Estimated by a model fitted to DFT

* Fm-3m Cu(111) on P-62m TaN(10-10): surrogate r2SCAN+rVV10 work of separation 3.24 J/m²